# Estimates from a network trained on simulations for known or invented materials

With ML-r2SCAN with HSE06's shift, we obtain for amorphous C84Ge16 oxide (remark: a learned potential made the glass; this method failed a lab check) an estimated Tauc-plot optical bandgap of 6.01 eV. With ML-DFT (r2SCAN), we obtain for the (010) face of CaPtCu (Imma) an electron work function of 3.45 eV. Calculations on the (102) surface of SrCuSF (P4/nmm) (from the bulk band edges) with ML-hybrid DFT (HSE06) yield an ionization potential (IP) of 4.20 eV. Calculations on AgZnLaTe3 (Cm) with ML-r2SCAN and r2SCAN+rVV10 yield a static dielectric constant of 14.3. With ML-r2SCAN+rVV10, without spin-orbit coupling, over all directions, we obtain for RbLaSrS3 (Cmcm) an average electron effective mass of 0.69 m0. Calculations on KIrSe (Cmcm) with ML-r2SCAN+rVV10 yield an estimated E_g of 0.00 eV. With ML-DFT (r2SCAN), we obtain for Pt2CuIn4 (R-3m) a plasma frequency ω_p of 6.54 eV. With an ML model of the study of adsorption in HSE06+D4 (starting from r2SCAN's structures), we obtain for the (10-1) face of ordered CuGaGe0.5Si0.5S4 (C2) an adsorption energy E_ads of CO calculated using HSE06 with the D4 dispersion correction of -0.78 eV.